Please note that all values here are machine-learned estimates of the indicated method's results, not actual calculations or measurements. Some random noise has been added.

At the ML-estimated HSE06 level, the neutral binding energy (referenced to the two isolated neutral defects, positive if pairing is favoured) for a substitutional S atom as a nearest neighbour of the Au interstitial in Ge (Fd-3m) is about 1.9 eV.
The value we adopt for the ML-estimated HSE06 pair binding strength (energy by which the neutral pair lies below its separate neutral constituents) of SiGe with Ba occupying one Ge site sitting right next to a single F atom replacing Ge is 2.9 eV.
The predicted association energy (energy released on pairing, with all species neutral) for SiGe with an extra Na atom between lattice sites sitting right next to Y occupying one Si site, using ML-estimated HSE06, is about 1.9 eV.
In this work, the binding energy (drop in energy from two distant neutral defects to one neutral pair) for the Cl_Si substitutional defect directly beside substitutional S in Si (Fd-3m) at the ML-estimated HSE06 level is about 2.56 eV.
For a vacancy decorated with one Ge and three Be on adjacent substitutional sites in silicon, the total neutral-cluster binding energy at the ML-estimated HSE06 level of theory is 5.3 eV.
When one Zn atom in an interstitial position added to a vacancy decorated with four Mg on adjacent substitutional sites in Ge (Fd-3m) is treated with ML-estimated HSE06, the interstitial binding energy (relative to the existing neutral cluster and a distant neutral interstitial, positive if bound) is 3.05 eV.
As for an interstitial Ag atom held at a vacant site bordered by three Mg in substitutional positions in germanium, the incremental binding energy (separate cluster and interstitial minus the combined complex, all neutral) with ML-estimated HSE06 comes out at about 2.4 eV.
The value we adopt for the ML-estimated HSE06 capture energy (drop in energy on adding one neutral interstitial to the neutral cluster) of one Au atom in an interstitial position trapped by a dopant-vacancy complex of composition As3V in Ge is 3.55 eV.
ML-estimated HSE06 predicts the interstitial trapping energy (energy before capture minus energy after, neutral charge states throughout) for Ge (Fd-3m) containing one Li atom in an interstitial position attached to a single CV defect to be 2.6 eV.
Modelling a single Pd interstitial immediately neighbouring an interstitial Co atom in SiGe, ordered as zinc blende (the real alloy is random) with ML-estimated HSE06, one finds that the pair binding energy (energy of the isolated neutral defects minus that of the neutral pair) is 1.03 eV.
Result for Si containing interstitial Sc attached to the vacancy-centred Mg4V cluster, ML-estimated HSE06 level, trap binding energy (last interstitial only, all species neutral, positive if trapped): 2.9 eV.
In the case of the first-neighbour pair formed by the In-on-Si substitution and the Sc_i defect in silicon, the neutral complex binding energy from ML-estimated HSE06 is 1.80 eV.
The ML-estimated HSE06 data give the defect-pair binding energy for the first-neighbour pair formed by one H atom in an interstitial position and Zr occupying one Si site in Si (Fd-3m) (remark: all defects neutral) as 1.58 eV.
For the As3BiV cluster in Ge (remark: all defects neutral), the cumulative binding energy at the ML-estimated HSE06 level of theory is 6.15 eV.
